Estimated by a model fitted to DFT

We ran surrogate HSE06 on the Sc_Ge-Cu_Ge associate in rutile germanium oxide in P4₂/mnm, #136 (remark: shallow levels aren't counted) and found that its charge-state transition level (−3/−4) referenced to the VBM is 2.86 eV.

When the Cᵢ-Sr_Si associate in β-trisilicon tetranitride in P6₃/m, #176 is calculated with ML-HSE06 (remark: shallow levels aren't counted), the charge-state transition level (−1/−2) referenced to the VBM is 3.55 eV.

We ran ML-HSE06 on the Pt_Si-Mg_Si associate in 4H-carborundum (remark: shallow levels aren't counted) and found that its charge-state transition level (+1/0) referenced to the VBM is 0.31 eV.

We ran ML-estimated HSE06 on the Y_Ga-La_Ga associate in wurtzite gallium mononitride in P6₃mc, #186 (remark: shallow levels aren't counted) and found that its charge-state transition level (+1/0) referenced to the VBM is 0.23 eV.

When the Oᵢ-Sb_Y associate in cubic yttrium(III) oxide in Ia3̄, #206 is calculated with surrogate HSE06 (remark: shallow levels aren't counted), the charge-state transition level (0/−2) referenced to the VBM is 3.7 eV.

When the Zn_In-Cd_In associate in bixbyite indium sesquioxide is calculated with ML-estimated HSE06 (remark: shallow levels aren't counted), the charge-state transition level (+1/0) referenced to the VBM is 0.56 eV.

We ran ML-estimated HSE06 on the Zr_Al-Zn_Al associate in wurtzite aluminium nitride (remark: shallow levels aren't counted) and found that its charge-state transition level (+1/0) referenced to the VBM is 0.4 eV.

We ran estimated HSE06 on the V_Ga-B_Ga associate in monoclinic gallia (remark: shallow levels aren't counted) and found that its charge-state transition level (+1/−1) referenced to the VBM is 1.43 eV.

When the Coᵢ-Fe_Hf associate in HfO₂ (hafnium dioxide) in Pca2₁, #29 is calculated with ML-predicted HSE06 (remark: shallow levels aren't counted), the charge-state transition level (−2/−3) referenced to the VBM is 5.39 eV.

We ran ML-HSE06 on I on O's site next to Zr on Si's site in α-quartz SiO2 in P3221 (remark: shallow levels aren't counted) and found that its charge-state transition level (−1/−2) referenced to the VBM is 7.65 eV.

We ran ML-estimated HSE06 on W on Al's site next to interstitial H in theta-Al2O3 in C2/m (remark: shallow levels aren't counted) and found that its charge-state transition level (0/−1) referenced to the VBM is 5.39 eV.

We ran ML-HSE06 on Ca on La's site next to In on La's site in rhombohedral LaAlO3 in R-3c (remark: shallow levels aren't counted) and found that its charge-state transition level (+1/0) referenced to the VBM is 0.33 eV.

We ran ML-predicted HSE06 on the V_Zr-Ca_Zr associate in ordered Hf₀.₅Zr₀.₅O₂ in Pc, #7 (ordered mixed crystal) (remark: shallow levels aren't counted) and found that its charge-state transition level (0/−2) referenced to the VBM is 1.45 eV.

When the K_B-Cd_B associate in BN (boron nitride) in F4̄3m, #216 is calculated with ML-estimated HSE06 (remark: shallow levels aren't counted), the charge-state transition level (+2/+1) referenced to the VBM is 0.14 eV.

When a vacancy of O next to a vacancy of O in monoclinic ZrO2 in P21/c is calculated with estimated HSE06 (remark: shallow levels aren't counted), the charge-state transition level (+4/+3) referenced to the VBM is 3.44 eV.

We ran ML-HSE06 on the Ta_La-Cl_O associate in hexagonal lanthanum(III) oxide (remark: shallow levels aren't counted) and found that its charge-state transition level (0/−1) referenced to the VBM is 4.84 eV.

When the V_Ga-Ti_Ga associate in zinc blende gallium(III) antimonide in F4̄3m, #216 is calculated with ML-predicted HSE06 (remark: shallow levels aren't counted), the charge-state transition level (0/−1) referenced to the VBM is 0.09 eV.

We ran ML-estimated HSE06 on the Ti_Si-Pt_Si associate in diamond cubic elemental silicon in Fd3̄m, #227 (remark: shallow levels aren't counted) and found that its charge-state transition level (+1/0) referenced to the VBM is 0.31 eV.

We ran ML-predicted HSE06 on interstitial Mn next to interstitial O in zinc-blende InP in F-43m (remark: shallow levels aren't counted) and found that its charge-state transition level (+2/+1) referenced to the VBM is 0.42 eV.

We ran estimated HSE06 on I on P's site next to interstitial Fe in zinc-blende GaP in F-43m (remark: shallow levels aren't counted) and found that its charge-state transition level (+2/0) referenced to the VBM is 1.83 eV.

When Re on Cu's site next to interstitial Cl in Cu2O in Pn-3m is calculated with ML-estimated HSE06 (remark: shallow levels aren't counted), the charge-state transition level (+2/+1) referenced to the VBM is 0.03 eV.

When the Naᵢ-Fe_Mg associate in periclase (magnesium monoxide) is calculated with surrogate HSE06 (remark: shallow levels aren't counted), the charge-state transition level (+3/+2) referenced to the VBM is 0.14 eV.

When Ge on W's site next to Sr on W's site in 2H-WSe2 in P63/mmc is calculated with ML-HSE06 (remark: shallow levels aren't counted), the charge-state transition level (−1/−2) referenced to the VBM is 0.83 eV.

When Ge on Si's site next to La on Hf's site in HfSiO4 in I41/amd is calculated with ML-estimated HSE06 (remark: shallow levels aren't counted), the charge-state transition level (−1/−3) referenced to the VBM is 6.11 eV.

When the Mnᵢ-Sn_Ge associate in diamond-cubic germanium in Fd3̄m, #227 is calculated with estimated HSE06 (remark: shallow levels aren't counted), the charge-state transition level (+1/0) referenced to the VBM is 0.64 eV.

When the Cuᵢ-V_O associate in B4 zinc monoxide is calculated with ML-predicted HSE06 (remark: shallow levels aren't counted), the charge-state transition level (+4/+3) referenced to the VBM is 0.06 eV.

We ran surrogate HSE06 on the Sn_Ga-N_As associate in CuAu-I ordered In₀.₅Ga₀.₅As in P4̄m2, #115 (ordered mixed crystal) (remark: shallow levels aren't counted) and found that its charge-state transition level (0/−1) referenced to the VBM is 0.56 eV.

We ran ML-HSE06 on the Y_Ga-Y_Ga associate in InGaZnO₄ (indium gallium zinc oxide) in P2/m, #10 (ordered mixed crystal) (remark: shallow levels aren't counted) and found that its charge-state transition level (+1/0) referenced to the VBM is 0.15 eV.

When C on O's site next to Te on O's site in wurtzite BeO in P63mc is calculated with estimated HSE06 (remark: shallow levels aren't counted), the charge-state transition level (+3/+2) referenced to the VBM is 1.32 eV.

We ran ML-predicted HSE06 on the Feᵢ-Si_Ga associate in cubic gallium monoarsenide (remark: shallow levels aren't counted) and found that its charge-state transition level (+2/+1) referenced to the VBM is 0.37 eV.

We ran ML-HSE06 on the Ti_Zn-Mn_Zn associate in zinc blende ZnS (remark: shallow levels aren't counted) and found that its charge-state transition level (+1/0) referenced to the VBM is 2.13 eV.